ML-r2SCAN+rVV10 predicts that a two-layer VTe2 slab (remark: this method failed a lab check) has a work of adhesion (W_ad) of 0.36 J m⁻².
ML-r2SCAN+rVV10 predicts that the Ge2SSe (21-30) surface (P6_3mc, no. 186) has a surface energy σ of 0.4 J m⁻².
ML-r2SCAN meta-GGA predicts that AgO3Os (Pnma, no. 62) has a hole effective mass m_h* of 1.7 m0.
ML-HSE06+SOC gives the Cd0.4375Mg0.5625Se0.625Te0.375/InAs heterojunction, (001) orientation, at the in-plane lattice constant of GaSb (remark: this method failed a lab check) a barrier height for holes going from Cd0.4375Mg0.5625Se0.625Te0.375 to InAs of -0.7 eV.
ML-HSE06 hybrid DFT gives Ba2MgO6W (I4/m, no. 87) an estimated VBM–CBM gap of 4.4 eV.
ML-RPBE predicts that the (112) surface of HfNbAs (I4/mmm) has a S adsorption energy (RPBE) of -3.0 eV.
ML-r2SCAN+rVV10 predicts that Bi5LaNi7O30Sn7 (P-1, no. 2) has an isotopically pure average lattice thermal conductivity at 300 K (r2SCAN, BTE) of 2.9 W/mK.
ML-r2SCAN+rVV10 with HSE06 band edges predicts that the point defect Fe_{Si} in F7PSi (Pmn2_1, no. 31) (remark: further charges may be stable) has a transition level ε(+/0) measured from the VBM of 1.2 eV.